At the ML-r2SCAN shifted to the HSE06 gap level, Ca15PoS14 [P-3m1] shows an Abbe's number of 14. According to ML-r2SCAN+rVV10, Be8H12Br2 [Pnma] has a ν of 0.24. At the ML-r²SCAN level, PbFCl-type NdSeF (temp. 300 K) shows a median heat-carrier lifetime of 7 ps. At the ML-r2SCAN+U shifted to the HSE06 gap level, Na10Fe5Se3S2O30 [Amm2] shows an ideal solar conversion efficiency of a 0.5 micron thick PV cell without phonon-assisted absorption of 0 %.